Within ML-HSE06 + spin-orbit coupling, the In0.6875Ga0.3125As0.8125P0.1875–Ga0.375In0.625As heterointerface, strained to InP (001) (remark: this method failed a lab check) is found to have a conduction band step from the first layer to the second layer of -0.1 eV.